Calculated results with some random noise added

Task: estimate the approximate HSE06 result for the nearest-neighbour pair of Al occupying one Mg site and the B-on-Mg substitution in rock-salt MgO (remark: Al_Mg–B_Mg(-3) can rearrange into a lower defect; Al_Mg–B_Mg(-3) has rearranged away from the named sites; the host may rearrange around Al_Mg–B_Mg(-3); some electrons of Al_Mg–B_Mg(-3) may be the host's own; Al_Mg–B_Mg can rearrange into a lower defect; some electrons of B_Mg(-2) may be the host's own).
Answer: equilibrium binding energy at the conduction band's bottom 1.64 eV

Task: estimate the approximate HSE06 result for substitutional B on the Si site directly beside K at an interstitial site in α-quartz SiO2 (remark: the host may rearrange around B_Si–K_i(-2); some electrons of B_Si–K_i(-2) may be the host's own; the host may rearrange around K_i(-1)).
Answer: binding energy of the complex formed via B_Si(-1) + K_i(-1) → B_Si–K_i(-2) -0.88 eV